Q: What does ML-r2SCAN meta-GGA give for the (11-21) surface of AlZnPt2 (space group P6/mmm)?
A: The surface energy is 1.4 J/m2.

Task: estimate the ML-r2SCAN meta-GGA result for LuCuSeS (space group P3m1).
Answer: effective mass of holes 0.7 m₀

Q: What does ML-HSE06 hybrid DFT give for MnN2Se2 (space group P4/mnc)?
A: The estimated band gap is 0.1 eV.

Q: What does ML-r2SCAN with HSE06's shift give for amorphous La27.2Bi12.8O60 (remark: a learned potential made the glass; this method failed a lab check)?
A: The estimated optical band gap (Tauc) is 3.4 eV.

Q: What does ML-r2SCAN meta-GGA give for Y2NiGa (space group Fm-3m)?
A: The formation energy is -0.5 eV/atom.

Task: estimate the ML-r2SCAN with hybrid band edges result for amorphous Ta0.7Si0.3O2.01N0.22 on GaN (remark: a learned potential made the glass; this method failed a lab check).
Answer: electron barrier height 1.4 eV

Task: estimate the ML-r2SCAN meta-GGA result for BaHo13 (space group Fm-3c).
Answer: plasma frequency 1.9 eV

Q: What does ML-r2SCAN+rVV10 give for Be3CdGe2Te12P6 (space group P4bm)?
A: The effective mass of holes is 0.5 m₀.

Q: What does ML-r2SCAN+rVV10 give for the (0001) facet of W2MoSe4S2 (space group R3m)?
A: The ionization energy is 5.4 eV.

Task: estimate the ML-r2SCAN meta-GGA result for Sc2RhAg (space group P4/m).
Answer: plasma frequency 4.7 eV

Task: estimate the ML-r2SCAN+rVV10 result for HgC4Se2H4Cl2 (space group C2/m) (remark: without LO-TO splitting).
Answer: maximum zone-center phonon frequency (no LO-TO splitting) 3009 cm^-1

Task: estimate the ML-HSE06 hybrid DFT result for the (11-20) facet of MgCN2 (space group R-3m) (from the bulk band edges).
Answer: ionization energy 6.1 eV